Neural-network predictions for materials that may not exist (not simulated directly)

[ML-r2SCAN] orthorhombic Pd13 Pt4 S1 Si3 V2 (space group Cmc2_1, no. 36): mean imaginary part of the interband dielectric function from 800 to 2500 nm = 50